Predictions of a model fitted to DFT for possibly hypothetical materials

Calculations on the Ni(100)/HfS2 monolayer contact with ML-r²SCAN+rVV10 with HSE06 band edges (remark: this method failed a lab check) yield an electron barrier of 0.4 eV.
With ML-r²SCAN, we obtain for non-crystalline Al-In-Ga-O (cation ratio Al:In:Ga = 75:16:9) (remark: a learned potential made the glass) a static dielectric constant of 10.
With an ML model of the study of adsorption in HSE06 (starting from r²SCAN's structures), we obtain for intermetallic PtCu2Au5(010) surface in Pbam an adsorption energy of H by HSE06 of -0.1 eV.
With ML-GGA-PBEsol, we obtain for GaHf3Si2 in P63/mmc a predicted band gap of 0.0 eV.
Calculations on BiLi2SbO6(111) surface in P2/c with ML-r²SCAN yield a surface energy of 1.0 J/m2.
With ML-r²SCAN, we obtain for Sm3IO7(011) surface in C222_1 (remark: 4f levels left out) an ionization energy of 5.5 eV.
With ML-r²SCAN, we obtain for the LaIr2/SiGe(110) metal-semiconductor junction an interface energy of -0.1 J/m².
With ML-r²SCAN, we obtain for LuPb on amorphous SiO2 (remark: a learned potential made the glass; this method failed a lab check) an effective work function of 3.7 eV.
With ML-r²SCAN, we obtain for Pd3Al8MnTa2Gd2 in P4/mmm a phonon-limited resistivity at 300 K of 33 μΩ cm.
With ML-r²SCAN+rVV10, we obtain for Cd(0001) in contact with TaC(110) (rock salt type) (remark: this method failed a lab check) a work of separation of 2.3 J/m².
With ML-r²SCAN, we obtain for La12ZrBPd4Au9 in Fdd2 an energy of formation of -0.8 eV/atom.
Calculations on NbCa on amorphous HfO2 with 4.5 O/nm² between them with ML-r²SCAN (remark: a learned potential made the glass; this method failed a lab check) yield an effective work function of 3.3 eV.